The (110) surface of Al2PoO5 (space group Cmcm) was studied in ML-RPBE, where its ΔE_CH3* (RPBE) equals 1.10 eV.

Within ML-r2SCAN, BaLu2SrO5 (space group Pnma) (at 300 K) is found to have a phonon thermal conductivity of the isotopically pure crystal of 3.05 W m⁻¹ K⁻¹.